crystal & functional & remark & work of interfacial separation [J m-2] \\
\hline
P-6m2 WC(10-10) on Fm-3m MgO(100), fit 2 & ML-r2SCAN+rVV10 & this method failed a lab check & 0.83 \\
SmRh(100)/tetragonal HfO₂(100) & ML-r2SCAN+rVV10 & this method failed a lab check & 2.13 \\